Calculated results with some random noise added

4H-SiC, substitutional As on the Si site and B substituting for C on neighbouring sites
functional: approximate HSE06
binding energy for E_F pinned at the conduction band's bottom: 1.05 eV

bixbyite In2O3, Al on In's site next to Si on In's site
functional: approximate HSE06
remark: the host may rearrange around Al_In–Si_In(+3)
pair binding energy for a Fermi level at the host's own trapped hole's level: 0.7 eV

hexagonal BN, C atom occupying a B site paired with Si at a B site
functional: approximate HSE06
binding energy of the pair in charge state -1: 0.39 eV

wurtzite GaN, complex of an Al atom occupying a Ga site and a H atom at an interstitial site
functional: approximate HSE06
binding energy (Fermi level at the conduction band's bottom): -0.37 eV

α-quartz SiO2, Zr on Si's site next to interstitial O
functional: approximate HSE06
fixed-charge binding energy for Zr_Si(0) + O_i(+1) → Zr_Si–O_i(+1): 0.76 eV

tungstenite (WS2) (P63/mmc), single S vacancy immediately neighbouring C occupying one S site
functional: approximate HSE06
association energy for C_S(0) + v_S(0) → C_S–v_S(0): 0.96 eV

polar orthorhombic HfO2, one H atom in an interstitial position paired with one Ta atom in place of a host Hf atom at nearest-neighbour distance
functional: approximate HSE06
binding energy of the neutral pair: 2.52 eV

bulk 2H-WSe2, V_Se vacancy next to the Se vacancy
functional: approximate HSE06
binding energy (positive if they attract) (v_Se(0) + v_Se(0) → v_Se–v_Se(0)): 0.5 eV